SrC4O9 (P321), Si_C, at the chemical potential limit most favorable to the defect; ML-r2SCAN with HSE06 band edges (remark: further charges may be stable); midgap formation energy: 1.82 eV
Ag2HgGeTe2S2 (C2), Sb_Te, at the chemical potential limit most favorable to the defect; ML-r2SCAN+rVV10 with HSE06 band edges (remark: further charges may be stable); midgap formation energy: 0.86 eV
Ba2AlSe3 (Cc), N_i; an ML model of the study of a defect (r2SCAN+rVV10, against HSE06's band edges, with one trapped carrier's self-interaction removed) (remark: further charges may be stable); E_f(defect) at EF = (EV + EC)/2 for the most favorable chemical potentials: 2.36 eV
RbGdP2S6 (P-1), Na_i; an ML model of the study of a defect (r2SCAN, against HSE06's band edges) (remark: further charges may be stable); E_f(defect) at EF = (EV + EC)/2 for the most favorable chemical potentials: 0.91 eV
Ti2Ir2BiAs (Pm), C_As, at the chemical potential limit most favorable to the defect; ML-r2SCAN with HSE06 band edges (remark: further charges may be stable); midgap formation energy: 5.07 eV
L-Mg2NF, H_i, at the chemical potential limit most favorable to the defect; ML-r2SCAN with HSE06 band edges (remark: further charges may be stable); midgap formation energy: 1.09 eV
Ca3BiAs (Pmmn), O_As; an ML model of the study of a defect (r2SCAN+rVV10, against HSE06's band edges) (remark: further charges may be stable); E_f(defect) at EF = (EV + EC)/2 for the most favorable chemical potentials: 1.68 eV
GaSiHS (Pnma), W on Ga's site, in the growth that favours it most; ML-r2SCAN+rVV10 with HSE06 band edges (remark: further charges may be stable); midgap formation energy: 4.06 eV
BaSeO4 (barium selenate) (Cmcm), La_Ba, at the chemical potential limit most favorable to the defect; ML-r2SCAN with HSE06 band edges (remark: further charges may be stable); midgap formation energy: 0.38 eV
IrSbS (Pbca), O_S, at the chemical potential limit most favorable to the defect; ML-r2SCAN with HSE06 band edges (remark: further charges may be stable); midgap formation energy: 1.30 eV
Zn2As2S7 (C2/c), V_As, at the chemical potential limit most favorable to the defect; ML-r2SCAN with HSE06 band edges (remark: further charges may be stable); midgap formation energy: 1.55 eV
Mg3BN3 (magnesium boron nitride) (P4/mmm), Li_Mg; an ML model of the study of a defect (r2SCAN, against HSE06's band edges, with one trapped carrier's self-interaction removed) (remark: further charges may be stable); E_f(defect) at EF = (EV + EC)/2 for the most favorable chemical potentials: 0.40 eV